These notes report only estimates from a machine-learned model of what the named methods would give, not calculations or measurements. Some random noise has been added.

What does ML-estimated HSE06 give for the pair binding strength (energy by which the neutral pair lies below its separate neutral constituents) of a single Bi atom replacing S with an adsorbed H atom as its nearest neighbour in 1L-WS<sub>2</sub>? 1.9 eV.
ML-estimated HSE06 puts the binding energy (positive if they attract) (between neutral defects) for Zn-site In paired with Zn-site Nb in cubic zinc telluride at about 0.7 eV.
This section concerns an extra F atom on the monolayer and Bi at a site normally held by S side by side in 1L-MoS<sub>2</sub>, whose pair binding energy (energy of the isolated neutral defects minus that of the neutral pair) in ML-estimated HSE06 is about 1.6 eV.
With ML-estimated HSE06, the pair stabilization energy (energy saved by combining two neutral defects into a neutral complex) for one Zn atom in place of a host Mo atom directly beside an extra vanadium atom on the monolayer in 1L-MoSe<sub>2</sub> is 4.4 eV.
Property: binding energy Eb (neutral pair from neutral constituents, isolated defects minus complex); system: the C-Li pair (C_i–Li_i) in wurtzite GaN (P6_3mc, No. 186); ML-estimated HSE06 value: 2.2 eV.
Question: For the bismuth–lithium complex (Bi_Ge–Li_i) in rutile germanium dioxide (P42/mnm, #136), what is the binding energy (energy cost of separating the pair) for neutral pair from neutral constituents in ML-estimated HSE06? Answer: 0.4 eV.
Going by ML-estimated HSE06, the binding energy E<sub>b</sub> for neutral pair from neutral constituents (positive if bound) for a defect pair of an Al substitutional on Ge and a W interstitial (Al<sub>Ge</sub>–W<sub>i</sub>) in rutile germania should be 4.1 eV.
The ML-estimated HSE06 result for the defect-pair binding energy (all species neutral, positive for attraction) of the nearest-neighbour pair of a single Bi atom replacing Mo and substitutional S on the Se site in 1L-MoSe<sub>2</sub> is 1.0 eV.
Modelling Sn on Cu's site next to interstitial vanadium in Cu2O (Pn-3m) with ML-estimated HSE06, one finds that the binding energy (positive if they attract) (between neutral defects) is about 1.0 eV.
